Compound & Space group & Theory & Electronic contribution to the dielectric constant from r2SCAN \\
\hline
PaSbO5 & Cc & ML-DFT (r2SCAN) & 4.4 \\